# Properties predicted by machine learning for known or invented materials (not calculations)

| formula | method | remark | density [g cm⁻³] |
|---|---|---|---|
| Hf-Al-Y-O-N glass (cation ratio Hf:Al:Y = 52:25:23, N/(N+O) = 0.17) | ML-r2SCAN+rVV10 | a learned potential made the glass | 7.30 |
| Al–Se–S glass (5 at.% Al, 54 at.% Se and 41 at.% S) | ML-r2SCAN+rVV10 | a learned potential made the glass | 3.25 |
| amorphous In88Si9Ge3 oxide | ML-r2SCAN+rVV10 | a learned potential made the glass | 6.45 |
| non-crystalline Ru–Y–Nb (75 at.% Ru, 20 at.% Y and 5 at.% Nb) | ML-DFT (r2SCAN) | a learned potential made the glass | 8.66 |